| formula | space group | system | functional | remark | result |
|---|---|---|---|---|---|
| La4C(210) slab | Pm-3m | - | ML-r2SCAN meta-GGA | - | work function Φ 2.62 eV |
| ScI3 in bilayer form | - | - | ML-r2SCAN+rVV10 | this method failed a lab check | work of adhesion 0.188 J/m² |
| CaF2(111)/P2S3(010) (P21/c) stack | - | - | ML-r2SCAN+rVV10 | this method failed a lab check | interfacial work of separation 0.25 J/m² |
| Zn3TeSe2 | Cc | nitrogen incorporated on the tellurium sublattice | ML-r2SCAN+rVV10 with HSE06 band edges | further charges may be stable | (−1/0) CTL above the VBM 0.04 eV |
| melt-quenched amorphous Ge0.6Ti0.4O2 | - | - | ML-r2SCAN with HSE06's shift | a learned potential made the glass; this method failed a lab check | predicted optical gap E_opt from Tauc extrapolation 4.61 eV |
| Y2(TiN2)3 | C2/m | neutral titanium vacancy, Ti-rich limit | ML-r2SCAN meta-GGA | - | formation energy E_f 7.67 eV |
| MnPt(101)/PbF4(001) | - | - | ML-r2SCAN+rVV10 with HSE06 band edges | this method failed a lab check | n-type SBH 0.08 eV |
| HfTiS4 | Pnnm | - | ML-r2SCAN+rVV10 | - | conduction-band effective mass 0.83 m₀ |
| calcium metasilicate | C2/c | fluorine incorporated on the oxygen sublattice | ML-r2SCAN with HSE06 band edges | further charges may be stable | (0/+1) CTL above the VBM 5.02 eV |
| tetragonal ZrO2(100)/SrCaGe(001) | - | - | ML-r2SCAN+rVV10 with HSE06 band edges | - | VBO (ZrO2 − SrCaGe) -4.52 eV |
| Sr2Al2O5 | Pbca | - | ML-r2SCAN meta-GGA | - | isotope-pure κph at T = 300 K, averaged over directions (BTE, r2SCAN) 2.87 W/(m·K) |
| AgGa3P2Te2 | P-4m2 | (114) surface, from the bulk band edges | ML-r2SCAN+rVV10 | - | ionization energy 4.80 eV |
| melt-quenched amorphous boron aluminum yttrium oxynitride (Al/(B+Al+Y) = 0.3, Y/(B+Al+Y) = 0.04, N/(N+O) = 0.5) | - | - | ML-r2SCAN with HSE06's shift | a learned potential made the glass; this method failed a lab check | predicted optical gap E_opt from Tauc extrapolation 4.79 eV |
| NaH(100)/AgLaOS(001) stack | - | - | ML-r2SCAN+rVV10 | this method failed a lab check | interfacial work of separation 0.96 J/m² |
| Hg2Cd2ZnTe5 | I-4m2 | cadmium vacancy, at the allowed chemical potentials that minimize its formation energy | ML-r2SCAN+rVV10 with HSE06 band edges | further charges may be stable | formation energy for EF in the middle of the band gap 0.87 eV |
| amorphous Mg52Si21Al14Sc13 oxide | - | - | ML-HSE06 hybrid DFT | a learned potential made the glass | predicted band gap Eg including band-tail states 5.17 eV |